Surrogate-model predictions for possibly hypothetical materials (not simulated directly).

[ML-r2SCAN] Ti3NbB4 (Pm, no. 6): ΔEf = -0.89 eV per atom
[ML-r2SCAN] Ba8In3Ga3Ni (R3m): ΔEf = -0.37 eV per atom
[ML-r²SCAN+rVV10] BaSrNi5Bi15 (P321, no. 150): ΔEf = -0.18 eV per atom
[ML-r2SCAN] LaRh2In (Amm2, no. 38): ΔEf = -0.66 eV per atom
[ML-r²SCAN+rVV10] K2TlAgI6 (Fm-3m, no. 225): ΔEf = -0.84 eV per atom
[ML-r²SCAN+U] Pb3OF5 (P-1, no. 2): ΔEf = -2.29 eV per atom
[ML-r2SCAN] Pt2RhIr3Ga4 (P-4m2, no. 115): ΔEf = -0.51 eV per atom
[ML-r2SCAN] Sc2NbCu (P4/mmm, no. 123): ΔEf = -0.01 eV per atom
[ML-r²SCAN+rVV10] P17H14O2 (Cc, no. 9): ΔEf = -0.21 eV per atom
[ML-r²SCAN+rVV10] Cs4YNp3S8 (R-3m): ΔEf = -1.99 eV per atom
[ML-r2SCAN] YO(NO3) (P-62m): ΔEf = -1.71 eV per atom
[ML-HSE06+D3] Y6H2O2Br4Se9S2 (C2, no. 5): ΔEf = -1.79 eV per atom